| Crystal | Symmetry | System | Method | Remark | Result |
|---|---|---|---|---|---|
| amorphous Ge46Sb9Te45 | - | - | ML-r²SCAN+D3 | a learned potential made the glass | predicted band gap excluding tail states 0.96 eV |
| SnCaAs2 (101) surface | I-42d, no. 122 | from the bulk band edges | ML-hybrid DFT (HSE06) | - | IP 4.05 eV |
| KLiZrMn3S9 | P21/m | - | ML-r²SCAN+rVV10 | - | modulus of rigidity 17.2 GPa |
| Sc2GeTe3Se (21-34) surface | R3m, no. 160 | - | ML-DFT (r2SCAN) | - | specific surface energy 0.36 J m-2 |